ML estimates:

formula  symmetry  system  functional  remark  result
strontium indium oxide (Sr2In2O5)  C2/m  substitutional Sn impurity at the In site (Sn_In)  ML-HSE06  further charges may be stable  (+/0) thermodynamic transition level above the valence band edge 3.06 eV
Pn-3m SiC2N4 (110)/R-3m RbYS2 (10-14) interface, coincidence cell 2  -  -  ML-r²SCAN+rVV10 with HSE06 band edges  -  valence-band edge of SiC2N4 above that of RbYS2 -1.60 eV